Within ML-r2SCAN+U, Mn<sub>3</sub>InF<sub>9</sub> in Cm is found to have an average electron effective mass of 0.60 m₀.

Within ML-r²SCAN, CaZnSnN2 in C2/c is found to have an average electron effective mass of 0.48 m₀.

La<sub>2</sub>H<sub>4</sub>S in R-3m (carriers: both) was studied in ML-HSE06 with spin-orbit coupling where it matters, over all directions, where its average electron effective mass equals 0.94 m₀.

AgIn<sub>2</sub>S<sub>3</sub>Cl in R-3m was studied in ML-r²SCAN, where its average electron effective mass equals 0.203 m₀.

Within ML-r²SCAN, CaMg<sub>3</sub>B<sub>8</sub>F<sub>32</sub> in I4<sub>1</sub>/acd is found to have an average electron effective mass of 0.75 m₀.

Ag2ScInTe4 in I-4 was studied in ML-r²SCAN, where its average electron effective mass equals 0.76 m₀.

CsNa7Ce4Bi4S16 in P-1 was studied in ML-r2SCAN+rVV10, where its average electron effective mass equals 1.40 m₀.

Within ML-r2SCAN+rVV10, C16H12MnV2O4 in P4/mbm is found to have an average electron effective mass of 11.0 m₀.

Within ML-r2SCAN+rVV10, thionyl difluoride in Pmn2<sub>1</sub> is found to have an average electron effective mass of 2.16 m₀.

C<sub>5</sub>H<sub>6</sub>N<sub>2</sub>OPt in P2<sub>1</sub>/c was studied in ML-r2SCAN+rVV10, where its average electron effective mass equals 2.21 m₀.

Sr7Ga2Sn22S29 in Cmc21 was studied in ML-r²SCAN, where its average electron effective mass equals 0.58 m₀.

PtVO<sub>4</sub> in P-42<sub>1</sub>m was studied in ML-r2SCAN+U, where its average electron effective mass equals 2.43 m₀.

NbCd<sub>7</sub>SeI<sub>17</sub> in P3m1 was studied in ML-r2SCAN+rVV10, where its average electron effective mass equals 2.68 m₀.

LaSiP<sub>2</sub>F in Pca2<sub>1</sub> was studied in ML-r²SCAN, where its average electron effective mass equals 0.47 m₀.

Within ML-r2SCAN+rVV10, TlGeCl<sub>3</sub> in R3m is found to have an average electron effective mass of 0.46 m₀.

Pb(CO<sub>3</sub>)<sub>2</sub> in P2<sub>1</sub>/c was studied in ML-r²SCAN, where its average electron effective mass equals 0.81 m₀.

Cs<sub>2</sub>MgSeS<sub>2</sub> in C2/m was studied in ML-r2SCAN+rVV10, where its average electron effective mass equals 0.71 m₀.

Within ML-r²SCAN, Li<sub>4</sub>PdP<sub>2</sub>S<sub>8</sub> in P-1 is found to have an average electron effective mass of 2.48 m₀.

ScMnNbO<sub>5</sub> in P-1 was studied in ML-r2SCAN+U, where its average electron effective mass equals 3.1 m₀.

Within ML-r2SCAN+rVV10, Cu<sub>2</sub>CdSiS<sub>4</sub> in P-1 is found to have an average electron effective mass of 0.246 m₀.

Within ML-r²SCAN, L-Mg<sub>2</sub>NF is found to have an average electron effective mass of 0.32 m₀.

Within ML-r2SCAN+rVV10, C12H17BrN4O in P-1 is found to have an average electron effective mass of 6.8 m₀.

Within ML-r²SCAN, LaAgTeS in P2<sub>1</sub>/c is found to have an average electron effective mass of 0.62 m₀.

Ga<sub>2</sub>S<sub>2</sub>IBr in P4 was studied in ML-r2SCAN+rVV10, where its average electron effective mass equals 0.40 m₀.